Estimates, from a fitted model

> what's the room-temperature ML-estimated C_44 of Zn9.567Rh1.063Co2.34?
54 GPa